Properties predicted by machine learning for possibly hypothetical materials (not first-principles results)

ML-r²SCAN run on NGe (space group Cmcm), at 300 K finished: median lifetime (heat carriers) = 24.0 ps